Machine-learning estimates, not calculations

hexagonal Zr₅Si₃(101̄0) deposited on tetragonal AlGaAs₂(112) [zincblende (110)] | surrogate r²SCAN+rVV10 (remark: this method failed a lab check: work of separation) | work of interfacial separation 2.5 J/m^2
hexagonal SrPd₅(0001) deposited on cubic Cu(100) | surrogate r²SCAN+rVV10 | work of interfacial separation 3.6 J/m^2
cubic Au(100) deposited on cubic LiTl(110) | surrogate r²SCAN+rVV10 | work of interfacial separation 2.2 J/m^2
Cu(111)/C40-type NbSi₂(112̄1) interface | surrogate r²SCAN+rVV10 (remark: this method has passed no lab check, and failed one on pairs that react) | work of separation (WoS) 3.4 J/m^2